Properties predicted by machine learning for real and hypothetical materials (not first-principles results).

| Crystal | Symmetry | System | Theory | Remark | Result |
|---|---|---|---|---|---|
| zirconium titanium hafnium lanthanum oxide glass (Zr₀.₅₁Ti₀.₁₉Hf₀.₁₆La₀.₁₄O₁.₉₃) | - | - | ML-r²SCAN+rVV10 | a learned potential made the glass | formation energy E_f -3.65 eV per atom |
| cadmium(II) telluride(111) slab | F4̄3m | - | an ML model of the study of adsorption in HSE06+D4 (starting from r²SCAN's structures) | - | ΔE_ads(H₂O) at the HSE06-D4 level -0.61 eV |
| Ca₆Sc₂O₉ | P3̄1m | substitutional magnesium impurity at the scandium site | ML-r²SCAN with HSE06 band edges | further charges may be stable | ε(0/−) − E_v 1.05 eV |
| KFe₂(OH)₇ | C222₁ | - | ML-DFT-r2SCAN | - | low-frequency dielectric constant 9.0 |
| Ge₁₈.₂La₁₅.₈Y₂.₈Ga₂.₈O₄₄.₈N₁₅.₇ glass | - | - | ML-DFT-r2SCAN | a learned potential made the glass | static dielectric constant 17.7 |
| In in Ir at 700 K | - | - | ML-DFT-r2SCAN | - | grain-boundary segregation free energy ΔG_seg -0.79 eV |
| amorphous Ga0.5Zn0.5O0.76N0.33 on GaN | - | - | ML-r²SCAN with hybrid band edges | a learned potential made the glass; this method failed a lab check | electron tunneling barrier -0.23 eV |
| Ag2HgGeTe2S2 | C2 | - | ML-DFT-r2SCAN | - | r2SCAN-calculated ε_inf 10.5 |